* Au2 Bi1 Mg2 in P4/mmm, No. 123: ML-r2SCAN estimated energy band gap 0.0 eV
* Ga3 O1 Zr5 in P63/mcm, No. 193: ML-r2SCAN estimated energy band gap 0.0 eV